Estimates for ideal, clean interfaces

compound & functional & work of separation (WoS) [J/m^2] \\
\hline
ZrB₂ (101̄1) [P6/mmm] with a BaNb₇O₉ (001) [P4/mmm] overlayer & ML-estimated r²SCAN+rVV10 & 1.8 \\
Hf₂Ge (211) [I4/mcm] with an YPd₃ (100) [Pm3̄m] overlayer & ML-estimated r²SCAN+rVV10 & 4 \\
Ag₂O (110) [Pn3̄m] with an InSb (110) [F4̄3m] overlayer & ML-estimated r²SCAN+rVV10 & 1.5 \\
V₃Ge (100) [Pm3̄n] with a NbAs (001) [I4₁md] overlayer & ML-estimated r²SCAN+rVV10 & 5.3 \\